Au (space group Fm-3m), dilute Ti solute by ML-r2SCAN → heat of solution from its element -1.2 eV